| compound | space group | system | method | remark | result |
|---|---|---|---|---|---|
| CuSnI$_{3}$ | R$\bar{3}$, #148 | Fe interstitial | an ML model of the study of a defect (r²SCAN+rVV10, against HSE06's band edges, with one trapped carrier's self-interaction removed) | further charges may be stable | E$_{f}$(defect) at E$_{F}$ = (E$_{V}$ + E$_{C}$)/2 for the most favorable chemical potentials 1.9 eV |
| Al0.125Ga0.875Sb/Hg0.1875Zn0.8125Se0.625Te0.375 on GaSb(001) | - | - | ML-HSE06 + SOC | this method failed a lab check | band offset CBM(Hg$_{0.1875}$Zn$_{0.8125}$Se$_{0.625}$Te$_{0.375}$) − CBM(Al$_{0.125}$Ga$_{0.875}$Sb) -0.4 eV |
| CuGaIn$_{2}$Te$_{4}$ | I$\bar{4}$, #82 | - | ML-r²SCAN+rVV10 | without LO-TO splitting | highest Γ-point phonon frequency 202 cm-1 |
| Si$_{32.2}$Zn$_{4}$O$_{54.9}$N$_{8.9}$ glass | - | - | ML-r2SCAN | a learned potential made the glass | predicted electronic band gap taking tail states into account 3.6 eV |